Output of a DFT surrogate for materials that may not exist

Crystal & Functional & Remark & Ec − EF at the interface [eV] \\
\hline
N-terminated diamond(001) contacted by IrTe₂ & ML-r²SCAN with HSE06 band edges & this method failed a lab check & 3.33 \\
AlGaAs₂(001) contacted by PdCu & ML-r²SCAN with HSE06 band edges & this method failed a lab check & 0.95 \\
GaN(000-1) contacted by RhAs & ML-r²SCAN with HSE06 band edges & this method failed a lab check & 1.46 \\
ZrH on AlSb(001) & ML-r²SCAN with HSE06 band edges & this method failed a lab check & 0.81 \\
Ge(001) contacted by CoPt & ML-r²SCAN with HSE06 band edges & this method failed a lab check & 0.64 \\
O-terminated diamond(001) contacted by PtSn₂ & ML-r²SCAN with HSE06 band edges & this method failed a lab check & 3.13 \\
InAlAs₂(001) contacted by V₃Sn & ML-r²SCAN with HSE06 band edges & this method failed a lab check & 0.58 \\
AlAs(110) contacted by VZn₃ & ML-r²SCAN with HSE06 band edges & this method failed a lab check & 0.96 \\
AlSb(110) contacted by Pt₇Cu & ML-r²SCAN with HSE06 band edges & this method failed a lab check & 1.00 \\
c-BN(110) contacted by La & ML-r²SCAN with HSE06 band edges & this method failed a lab check & 2.59 \\
6H-SiC(0001) contacted by Ag & ML-r²SCAN with HSE06 band edges & this method failed a lab check & 1.28 \\
GaP(110) contacted by ErGa₂ & ML-r²SCAN with HSE06 band edges & this method failed a lab check; 4f levels left out & 1.13 \\
La5Si3 on GaSb(110) & ML-r²SCAN with HSE06 band edges & this method failed a lab check & 0.33 \\
GaP(110) contacted by IrSn & ML-r²SCAN with HSE06 band edges & this method failed a lab check & 1.36 \\
Si(001) contacted by NbGa₃, with Sn segregation & ML-r²SCAN with HSE06 band edges & this method failed a lab check & 0.42 \\
GaN(000-1) contacted by YPb₃ & ML-r²SCAN with HSE06 band edges & this method failed a lab check & 0.59 \\
In₂AsP(001) contacted by CoSn₂ & ML-r²SCAN with HSE06 band edges & this method failed a lab check & 0.00 \\
3C-SiC(110) contacted by Pt₅Ga₃ & ML-r²SCAN with HSE06 band edges & this method failed a lab check & 0.67 \\
La3S4 on GaSb(001) & ML-r²SCAN with HSE06 band edges & this method failed a lab check & 0.19 \\
ZnSe(001) contacted by Ca₂N & ML-r²SCAN with HSE06 band edges & this method failed a lab check & 0.39 \\
GaSb(001) contacted by PdGa₅ & ML-r²SCAN with HSE06 band edges & this method failed a lab check & 0.44 \\
Si(111) contacted by OsO₂ & ML-r²SCAN with HSE06 band edges & this method failed a lab check & 0.41 \\
In₂AsP(001) contacted by LuSi & ML-r²SCAN with HSE06 band edges & this method failed a lab check & -0.23 \\
Fe2P on Ge(111) & ML-r²SCAN with HSE06 band edges & this method failed a lab check & 0.55 \\
ZnS(110) contacted by VPd₃ & ML-r²SCAN with HSE06 band edges & this method failed a lab check & 1.47 \\
HfMo2 on 6H-SiC(0001) & ML-r²SCAN with HSE06 band edges & this method failed a lab check & 0.81 \\
c-BN(110) contacted by In & ML-r²SCAN with HSE06 band edges & this method failed a lab check & 2.02 \\
Si(110) contacted by TaPd₂, with B segregation & ML-r²SCAN with HSE06 band edges & this method failed a lab check & 0.67 \\
SiGe(110) contacted by YPd₃ & ML-r²SCAN with HSE06 band edges & this method failed a lab check & 0.73 \\
Sn on AlN(0001) & ML-r²SCAN with HSE06 band edges & this method failed a lab check & 2.10 \\
3C-SiC(110) contacted by TiZn₂ & ML-r²SCAN with HSE06 band edges & this method failed a lab check & 0.40 \\
Rh2Sb on 3C-SiC(001) & ML-r²SCAN with HSE06 band edges & this method failed a lab check & 0.78 \\